Task: estimate the ML model of a dielectric-dependent hybrid + SOC result for the BaHf₀.₅Ti₀.₅O₃/Sr₀.₅Pb₀.₅Zr₀.₇₅Sn₀.₂₅O₃ heterojunction, coherently strained to (001)-oriented PrScO₃ (remark: this method failed a lab check).
Answer: valence band discontinuity ΔEv (positive if higher in BaHf₀.₅Ti₀.₅O₃) -0.87 eV

Task: estimate the ML-HSE06 on a learned potential's paths result for Cu migration by the vacancy mechanism in Al2CuO4 (P4/ncc) (charge: 2, path: the easiest).
Answer: Em 1.27 eV

Q: What does ML-r²SCAN give for amorphous Te79Mo12Co9 oxide (remark: a learned potential made the glass)?
A: The static relative permittivity is 23.6.

Q: What does ML-r2SCAN with HSE06's shift give for amorphous 67.5SiO₂–20.5Al₂O₃–11.9Y₂O₃ (mol%) (remark: a learned potential made the glass; this method failed a lab check)?
A: The predicted Tauc gap is 6.49 eV.

Q: What does ML-r2SCAN with HSE06 band edges give for Al on Cd's site in Cd2Ge2As3P (C2) (remark: further charges may be stable)?
A: The ε(+/0) − Ev is 0.79 eV.

Task: estimate the ML-r2SCAN+rVV10 result for NaCl-type LiH(100)/cubic Ar(100) (remark: this method failed a lab check).
Answer: separation work 0.12 J m-2

Task: estimate the ML-r2SCAN and r2SCAN+rVV10 result for Th₃Sb₄ (I4̄3d).
Answer: ε_inf 26.1

Task: estimate the ML-HSE06 + SOC result for In0.1875Ga0.8125Sb/AlAs0.1875Sb0.8125 on InAs0.4375Sb0.5625(001) (remark: this method failed a lab check).
Answer: conduction band discontinuity ΔEc (positive if higher in AlAs₀.₁₈₇₅Sb₀.₈₁₂₅) 0.55 eV

Task: estimate the ML-r2SCAN+rVV10 result for monoclinic Ta₆S(001)/scheelite-type CaWO₄(001), coincidence cell 2 (remark: this method failed a lab check).
Answer: separation work 2.01 J m-2

Task: estimate the ML-r2SCAN+rVV10 result for amorphous Ti₀.₆₃Al₀.₃₁B₀.₀₆O₁.₂₅₃N₀.₃₇₄ (remark: a learned potential made the glass).
Answer: Young's modulus E 150 GPa

Q: What does ML-HSE06 + SOC give for In0.625Ga0.375As/Al0.75Ga0.25As0.6875Sb0.3125 on GaAs(001) (remark: this method failed a lab check)?
A: The conduction band discontinuity ΔEc (positive if higher in Al₀.₇₅Ga₀.₂₅As₀.₆₈₇₅Sb₀.₃₁₂₅) is 0.68 eV.

Q: What does ML-r²SCAN give for Zr₁₁Mn₉V₃Bi₃Pd (R3̄m)?
A: The elastic shear modulus is 59 GPa.

Q: What does ML-r2SCAN+rVV10 with HSE06 band edges give for Pnma LaCrO3(110) on F-43m ZnTe(110)?
A: The valence band discontinuity ΔEv (positive if higher in LaCrO₃) is -1.63 eV.

Q: What does ML-r²SCAN give for the (001) surface of FeCo2Be (Cmcm)?
A: The work function φ is 4.86 eV.

Task: estimate the ML-r2SCAN+rVV10 result for RbGdSe₂ (0001) (R3̄m) (from the bulk band edges).
Answer: E_vac − E_VBM 1.83 eV

Task: estimate the ML-r2SCAN+rVV10 result for C12H15ClN2OS (P-1).
Answer: predicted bandgap energy 3.17 eV